crystal, method, remark, estimated Tauc-plot optical bandgap [eV]
non-crystalline Si0.75Ba0.15Al0.1O0.79N0.673, ML-r²SCAN with HSE06's shift, a learned potential made the glass; this method failed a lab check, 4.92
amorphous Si60B21Ta19 oxynitride with 49% N, ML-r²SCAN with HSE06's shift, a learned potential made the glass; this method failed a lab check, 3.70
non-crystalline 43.9Y2O3-43.2ZrO2-12.9SiO2 (mol%), ML-r²SCAN with HSE06's shift, a learned potential made the glass; this method failed a lab check, 5.37
amorphous La57Ti26Zr10B7 oxide, ML-r²SCAN with HSE06's shift, a learned potential made the glass; this method failed a lab check, 4.68